ML-r2SCAN+rVV10 gives rhombohedral Al2O3(0001) covered by PrNbO4(22-1) (remark: this method failed a lab check) an interfacial work of separation of 1.8 J/m².

ML-DFT-r2SCAN predicts that MgSGa2 in P4/mmm has a bulk modulus B of 65 GPa.